Surrogate-model predictions

PdHg(101) [P4/mmm]/Ni₃C(011̄2) [R3̄c] was studied in ML-estimated r²SCAN+rVV10, where its W_sep equals 3.05 J/m2.